These calculated values have been blurred a little, so none is exact.

The approximate r²SCAN data give the migration barrier (in all three dimensions) for Au-vacancy-assisted migration of Au-site Co in Au (gold) as about 0.9 eV.
The table lists the approximate r²SCAN free energy of segregation to grain boundaries for the Rh host with C solute at T = 550 K as about -0.59 eV.
Approximate r²SCAN predicts the segregation energy per defect for the second structural variant of the Σ3(111) Cu boundary with one O atom in interstitial position 1 per 12-fold supercell to be -0.20 eV.
Approximate HSE06 + spin-orbit coupling | Al0.375Ga0.625As/In0.0625Al0.1875Ga0.75As on GaAs(001) | electron barrier from the first layer into the second | -0.2 eV
With the approximate HSE06 + spin-orbit coupling functional, the hole barrier from the first layer into the second for the CdS0.8125Se0.1875–InP heterointerface on a (110) InP substrate works out to about -0.8 eV.
The approximate r²SCAN segregation energy (from the interior of Ge) for the Ge/Si0.25Ge0.75(001) heterojunction with O incorporated interstitially at the interface (2D concentration of 0.79×10¹⁴ atoms per cm²) (remark: the alloy is an ordered stand-in) is -1.82 eV.
Entry for TiO2(110) [P4_2/mnm] on top of c-BN(110): approximate r2SCAN+rVV10 work of separation = about 0.15 J/m².
With approximate HSE, the segregation energy (from the interior of In0.25Ga0.75N) for Be substituting for Ga or In at the In0.25Ga0.75N/GaN(0001) interface (2D concentration of 2.85×10¹⁴ atoms per cm²) is 0.06 eV.
Estimated binding energy (positive if they attract) (Y_Al(+1) + O_i(+1) → Y_Al–O_i(+2)) for the Y_Al–O_i pair in alpha-aluminum(III) oxide (approximate HSE): about 0.6 eV.
For the Be_Si–Mg_Si pair in 4H-carborundum (remark: Be_Si–Mg_Si(-4) may not be converged), we find the approximate r²SCAN transition level above valence band (-3/-4) to be about 2.34 eV.
Note that the approximate r²SCAN migration barrier (in all three dimensions) for Ga-vacancy-assisted migration of Ga-site Al in GaSb (gallium(III) antimonide) (q = -3) is 2.14 eV.
